Approximate values from a learned model for known or invented materials.

With ML-r2SCAN meta-GGA, we obtain for MgTa2WO8 (P2/c) an energy of formation of -2.80 eV/atom.
With ML-r2SCAN meta-GGA, we obtain for Sm2SnB2 (I4/mmm) an energy of formation of -0.61 eV/atom.
Calculations on Ti2RuAu (P4/mmm) with ML-r2SCAN meta-GGA yield an energy of formation of -0.55 eV/atom.
With ML-r2SCAN meta-GGA, we obtain for Pt2Pd3 (R-3c) an energy of formation of 0.01 eV/atom.
Calculations on AgHg2AlSe2S2 (Cm) with ML-r2SCAN+rVV10 yield an energy of formation of -0.45 eV/atom.
Calculations on BiTl15Te8Se16 (Cm) with ML-HSEsol yield an energy of formation of -0.26 eV/atom.
With ML-r2SCAN meta-GGA, we obtain for Zr4MoC4 (I4/m) an energy of formation of -0.76 eV/atom.
With ML-r2SCAN+rVV10, we obtain for BaMnCl6 (R3) an energy of formation of -1.81 eV/atom.
Calculations on SrGeP2 (C2/c) with ML-HSE06 hybrid DFT yield an energy of formation of -0.64 eV/atom.
Calculations on Ru2VO6 (Pmmn) with ML-r2SCAN meta-GGA yield an energy of formation of -1.62 eV/atom.
Calculations on Hf3TaNi2 (Fmm2) with ML-r2SCAN meta-GGA yield an energy of formation of -0.27 eV/atom.
Calculations on Hf2AlInPd2PtRh (Pm) with ML-r2SCAN meta-GGA yield an energy of formation of -0.89 eV/atom.
With ML-r2SCAN meta-GGA, we obtain for Sr2La5 (C2/c) an energy of formation of 0.06 eV/atom.
With ML-r2SCAN meta-GGA, we obtain for Fe2MoO5 (P1) an energy of formation of -1.75 eV/atom.
With ML-r2SCAN meta-GGA, we obtain for ZnZrN2 (P-4m2) an energy of formation of -1.03 eV/atom.
With ML-r2SCAN meta-GGA, we obtain for LaNi5H7 (P63mc) an energy of formation of -0.23 eV/atom.